Rough figures, taken from calculations and perturbed at random

crystal; system; theory; remark; result
m-hafnium(IV) oxide; Lu_Hf-Mg_Hf associate; approximate HSE06; "the host may rearrange around Lu_Hf–Mg_Hf(0); the host may rearrange around Mg_Hf(+1)"; pair binding energy (Lu_Hf′ + Mg_Hf• → (Lu_Hf–Mg_Hf)×, positive = bound) 1.1 eV
theta-aluminum(III) oxide; Mg_Al-N_O associate; approximate HSE06; -; ε(2+/+) − Ev 0.96 eV
4H-carborundum; Ge_Si-Fᵢ associate; approximate HSE06; -; pair binding energy (Ge_Si× + Fᵢ• → (Ge_Si–Fᵢ)•, positive = bound) 0.07 eV